Surrogate-model predictions

compound	symmetry	case	functional	remark	result
zinc-blende ZnSe	F-43m	Sn_{Zn}–Sc_{Zn}	estimated HSE06	-	association energy (positive means attraction) for Sc_{Zn}^{+1} + Sn_{Zn}^{+2} → (Sc_{Zn}–Sn_{Zn})^{+3} -0.59 eV
low quartz (SiO2)	-	Li_{i}–F_{i}	ML-HSE06	shallow levels aren't counted	(0/-2) transition level above the valence band 7.61 eV
HfO2	Pca21	vacancy of O next to interstitial Co	ML-estimated HSE06	-	association energy (positive means attraction) for V_{O}^{-2} + Co_{i}^{-1} → (V_{O}–Co_{i})^{-3} 1.34 eV
HfZrO4	Pc	Fe on Zr's site next to Ga on Zr's site, an ordered alloy	ML-estimated HSE06	-	association energy (positive means attraction) for n-type limit, EF = Ec -0.71 eV
wurtzite GaN	-	Sc_{Ga}–Hf_{Ga}	ML-estimated HSE06	-	association energy (positive means attraction) for Hf_{Ga}^{+1} + Sc_{Ga}^{0} → (Hf_{Ga}–Sc_{Ga})^{+1} 0.1 eV
ZB InP	-	O_{i}–Cu_{In}	surrogate HSE06	-	association energy (positive means attraction) for neutral pair from neutral constituents 0.41 eV
monoclinic ZrO2	P2_1/c	Ti_{Zr}–Cd_{Zr}	surrogate HSE06	-	association energy (positive means attraction) for Cd_{Zr}^{+1} + Ti_{Zr}^{0} → (Cd_{Zr}–Ti_{Zr})^{+1} 0.34 eV
monoclinic Ga2O3	-	Ni_{i}–Sr_{Ga}	estimated HSE06	-	association energy (positive means attraction) for Fermi level at the host's own trapped hole's level 0.13 eV
4H-SiC	P6_3mc	Fe_{i}–C_{i}	ML-predicted HSE06	-	association energy (positive means attraction) for C_{i}^{+1} + Fe_{i}^{+1} → (C_{i}–Fe_{i})^{+2} 1.07 eV
orthorhombic Si2N2O	Cmc2_1	O_{i}–B_{Si}	surrogate HSE06	-	association energy (positive means attraction) for neutral pair from neutral constituents 1.48 eV
c-In2O3	-	Se_{O}–Mo_{In}	surrogate HSE06	shallow levels aren't counted	(+3/+2) triple donor level above the valence band 1.59 eV
zinc-blende GaAs	-	diffusion of the Cl_{As}-V_{As} complex, charge state +1	surrogate HSE06	-	migration barrier 2.62 eV
diamond cubic Si	-	Pd_{Si}–Au_{Si}	ML-HSE06	shallow levels aren't counted	(-1/-2) double acceptor level above the valence band 1.08 eV
wurtzite AlN	P63mc	Fe on Al's site next to Y on Al's site	ML-HSE06	shallow levels aren't counted	(0/-1) acceptor level below the conduction band 2.28 eV
alpha-Al2O3	R-3c	N_{i}–S_{O}	ML-estimated HSE06	shallow levels aren't counted	(+3/+2) triple donor level above the valence band 1.38 eV
tetragonal rutile SnO2	-	P_{O}–F_{O}	surrogate HSE06	-	association energy (positive means attraction) for F_{O}^{+1} + P_{O}^{+3} → (F_{O}–P_{O})^{+4} -0.61 eV
beta-Si3N4	-	O_{i}–Sr_{Si}	ML-predicted HSE06	shallow levels aren't counted	(+1/0) donor level above the valence band 0.7 eV
AlAs	F-43m	I migration by the vacancy mechanism, zinc-blende, on As's site, paired with a vacancy of As, charge +1	surrogate r2SCAN	-	migration barrier 2.9 eV
zinc-blende GaSb	-	Li_{i}–Cl_{Sb}	surrogate HSE06	shallow levels aren't counted	(+3/+1) transition level above the valence band 0.08 eV
C	Fd-3m	Se migration by the vacancy mechanism, diamond-cubic, on C's site, paired with a vacancy of C, charge +1	ML-estimated HSE06	-	migration barrier 9.19 eV